ML estimates for known or invented materials (not first-principles results):

ML-r²SCAN run on trigonal AlO6PaTi (space group P-31c) finished: shear modulus = 95 GPa
ML-r²SCAN run on tetragonal Ga2Ni4Sc3 (space group I4/mmm) finished: shear modulus = 43.9 GPa
ML-r²SCAN run on Au3Sb (space group Cmcm) finished: shear modulus = 15.9 GPa
ML-r²SCAN run on hexagonal CCaGeTa (space group P6_3mc) finished: shear modulus = 69 GPa
ML-r2SCAN+rVV10 run on Pd20Te7 (space group R-3) finished: shear modulus = 25.0 GPa
ML-r²SCAN run on cubic Cu4DyPd (space group F-43m) finished: shear modulus = 46.8 GPa
ML-r²SCAN run on orthorhombic Co3N2Ni (space group Imm2) finished: shear modulus = 62 GPa
ML-PBEsol run on trigonal AlIr5Sc2Si2 (space group P3m1) finished: shear modulus = 102 GPa
ML-r2SCAN+U+rVV10 run on orthorhombic CuO4PtZn (space group Imma) finished: shear modulus = 54 GPa
ML-r²SCAN run on orthorhombic As2BrLa3 (space group Immm) finished: shear modulus = 33.6 GPa
ML-r²SCAN run on triclinic Cs2Li2TbTe6Y (space group P-1) finished: shear modulus = 11.6 GPa
ML-r²SCAN run on monoclinic Si24SrTa11 (space group C2) finished: shear modulus = 137 GPa
ML-r²SCAN run on tetragonal Al7As32Cd16Ge8V (space group P-4) finished: shear modulus = 29.7 GPa
ML-r2SCAN+rVV10 run on monoclinic C2PdSm (space group Cc) finished: shear modulus = 67 GPa
ML-r²SCAN run on orthorhombic Ni2Te2Ti (space group Pnma) finished: shear modulus = 19.0 GPa
ML-PBEsol run on orthorhombic Hf3NTa (space group Pmn2_1) finished: shear modulus = 85 GPa
ML-r2SCAN+rVV10 run on tetragonal CdK2PbS4 (space group I-42m) finished: shear modulus = 14.8 GPa
ML-r²SCAN run on rhombohedral N2Ta3 (space group R-3m) finished: shear modulus = 163 GPa
ML-r²SCAN run on triclinic Nb5Se10V (space group P-1) finished: shear modulus = 42.2 GPa
ML-r²SCAN run on Mg9Sn8Rh5 (space group P2/m) finished: shear modulus = 31.6 GPa
ML-PBEsol run on Hf3Ti2AlN6 (space group R-3m) finished: shear modulus = 168 GPa
ML-r²SCAN run on orthorhombic BaO3PbPd (space group Imm2) finished: shear modulus = 28.7 GPa
ML-r²SCAN run on tetragonal Bi2Ca4Ir2N2Y3 (space group P4/mmm) finished: shear modulus = 47.0 GPa
ML-r²SCAN run on monoclinic MnO16Ti7 (space group P2_1/m) finished: shear modulus = 80 GPa